Estimates, from a fitted model

Columns: ML-estimated band gap E_g [eV]; ML-estimated Debye temperature [kelvins]; ML-estimated bulk modulus [gigapascals]; ML-estimated shear modulus [GPa]
Cs0.4K1.6AgBiI6 1.84 116 15.8 6.9
Cs2Na4MnO4 2.08 262 41.1 17.6
ordered SbCl0.75I0.25O 2.72 186 26.8 15.6
Na0.7Rb0.3O2 1.83 270 24.8 11.4
K2AgBiCl6 2.70 169 25.4 8.1
Sr0.9Mg0.1Cl2 7.33 242 34.7 14.0
Ga1.9Al0.1SnGeS6 2.18 245 30.1 17.5
NaCr0.3Sc0.7P2S6 1.92 245 24.4 12.7